amorphous Mo49Si39Al12 oxynitride with 27% N / ML-r2SCAN with HSE06's shift (remark: a learned potential made the glass; this method failed a lab check) / RI at 633 nm 2.014
GaMgBO$_{x}$ glass (Ga:Mg:B = 84:12:4) / ML-r2SCAN with HSE06's shift (remark: a learned potential made the glass; this method failed a lab check) / RI at 633 nm 1.846
amorphous Si49Ge35Zn11Ni5 oxide / ML-r2SCAN with HSE06's shift (remark: a learned potential made the glass; this method failed a lab check) / RI at 633 nm 1.580
amorphous Si92Zr8 oxynitride with 6% N / ML-r2SCAN with HSE06's shift (remark: a learned potential made the glass; this method failed a lab check) / RI at 633 nm 1.544